Estimated by a model fitted to DFT

Within surrogate r2SCAN+rVV10, orthorhombic HfSi2 (010) on top of tetragonal YSi2 (001) is found to have a work of separation of 3.01 J/m². Within surrogate r2SCAN+rVV10, Pd (001) on top of Ga-terminated Ti2GaC (0001) (remark: this method has passed no lab check, and failed one on pairs that react) is found to have a work of separation of 4.58 J/m². Within surrogate r2SCAN+rVV10, B1 HoS (100) on top of tetragonal Sr2ZnN2 (110) (remark: this method failed a lab check: work of separation) is found to have a work of separation of 1.18 J/m². Be (0001) on top of LaInO3 (010) was studied in surrogate r2SCAN+rVV10 (remark: this method failed a lab check: a work of adhesion's change between two substrates), where its work of separation equals 2.23 J/m². Within surrogate r2SCAN+rVV10, cubic BaNbO3 (110) on top of orthorhombic ScAlN2 (110) [wurtzite (10-10)] (remark: this method failed a lab check: work of separation) is found to have a work of separation of 1.5 J/m². body-centered cubic Ta (110) on top of cubic ScPtSb (110) was studied in surrogate r2SCAN+rVV10 (remark: this method failed a lab check: work of separation), where its work of separation equals 3.54 J/m². CrB-type TaB (111) on top of face-centered cubic Ac (111) was studied in surrogate r2SCAN+rVV10, where its work of separation equals 2.72 J/m². tetragonal Fe2B (001) on top of tetragonal Nb5Si3 (100) was studied in surrogate r2SCAN+rVV10, where its work of separation equals 4.43 J/m². Within surrogate r2SCAN+rVV10, tetragonal CoPt (101) on top of tetragonal CaO2 (001) (remark: this method failed a lab check: work of separation) is found to have a work of separation of 3.29 J/m². cubic Ir (100) on top of cubic Pd3Sn (111) was studied in surrogate r2SCAN+rVV10, where its work of separation equals 4.02 J/m². Within surrogate r2SCAN+rVV10, P-3m1 Zr5Te6(10-10) on R-3m CuInO2(01-12) (remark: this method failed a lab check: work of separation) is found to have a work of separation of 0.94 J/m². Pb (111) on top of CaZrO3 (001) was studied in surrogate r2SCAN+rVV10 (remark: this method failed a lab check: a work of adhesion's change between two substrates), where its work of separation equals 0.53 J/m². Within surrogate r2SCAN+rVV10, I41/amd TiO2(112) on P2/c GdTaO4(001) is found to have a work of separation of 2.03 J/m². hexagonal Pm (0001) on top of tetragonal Mo3B2 (100) was studied in surrogate r2SCAN+rVV10, where its work of separation equals 3.6 J/m². Within surrogate r2SCAN+rVV10, Rh (111) on top of NiGe (210) (remark: this method has passed no lab check, and failed one on pairs that react) is found to have a work of separation of 3.54 J/m². Within surrogate r2SCAN+rVV10, cubic FeCo (110) on top of cubic Co2MnSi (211) is found to have a work of separation of 4.23 J/m². trigonal SrZn2P2 (10-11) on top of wurtzite-stannite Cu2CdSiS4 (010) was studied in surrogate r2SCAN+rVV10, where its work of separation equals 0.47 J/m². Imma BaPbO3(001) on Fd-3m MgRh2O4(110) was studied in surrogate r2SCAN+rVV10, where its work of separation equals 2.71 J/m². Within surrogate r2SCAN+rVV10, body-centered cubic V (100) on top of face-centered cubic Al (111) is found to have a work of separation of 3.55 J/m². Within surrogate r2SCAN+rVV10, GaSe (0001) [P63/mmc] on top of cubic NaF (100) is found to have a work of separation of 0.24 J/m². Within surrogate r2SCAN+rVV10, B2 NdCd (110) on top of cubic Laves phase LuIr2 (111) is found to have a work of separation of 3.33 J/m². K(110) on HfSiO4(100) (zircon structure) was studied in surrogate r2SCAN+rVV10 (remark: this method failed a lab check: a work of adhesion's change between two substrates), where its work of separation equals 0.69 J/m². Within surrogate r2SCAN+rVV10, body-centered cubic Li (110) on top of trigonal MgBr2 (0001) (remark: this method failed a lab check: work of separation) is found to have a work of separation of 0.27 J/m². Pd(111) on HfN(001) (rock salt structure) was studied in surrogate r2SCAN+rVV10 (remark: this method has passed no lab check, and failed one on pairs that react), where its work of separation equals 4.24 J/m².